Crystal; Symmetry; Method; Poisson's ratio ν
K2AgTaS4; Fddd; ML-r2SCAN+rVV10; 0.32
SrLiScSe3; P21/m; ML-r2SCAN; 0.24
BaNd(PO4)2; I4/mmm; ML-r2SCAN+U; 0.35
La3SbTe2; No. 15; ML-r2SCAN+rVV10; 0.28
SrNiCo(AsO4)2; No. 2; ML-r2SCAN+U; 0.29
Gd3MgFe2Te6O24; No. 165; ML-r2SCAN; 0.30
Ti43Co5Ni7Au7; P31m; ML-r2SCAN; 0.31
ordered Mg0.5Zn2.5Os; No. 38; ML-r2SCAN; 0.31